Estimated by a model fitted to DFT

ML-r2SCAN+rVV10 gives monoclinic Ta2Te3(20-1)/orthorhombic Nb2B3(010) a work of separation of 1.6 J/m².
ML-r2SCAN+rVV10 predicts that cubic Co2MnGa(100)/trigonal Ag2F(10-10) has a work of separation of 2.6 J/m².
ML-r2SCAN+rVV10 predicts that Cmcm BaPd(010) on Fd-3m LiGa(111) has a work of separation of 0.9 J/m².
ML-r2SCAN+rVV10 predicts that orthorhombic CrB(021)/cubic GaP(110) (remark: this method failed a lab check: work of separation) has a work of separation of 3.3 J/m².